At the ML-DFT (r2SCAN) level, Ni9Al2As (space group P4/mmm) shows a vt of 3.5 km s⁻¹.

According to ML-DFT (r2SCAN), Sc6As2Ge3Se (space group C2/m) has a vt of 3.1 km s⁻¹.

According to ML-DFT (r2SCAN), Ru4TiSi3 (space group Pmmm) has a vt of 3.8 km s⁻¹.

According to ML-DFT (r2SCAN), RuNiY2 (space group P4/mmm) has a vt of 2.6 km s⁻¹.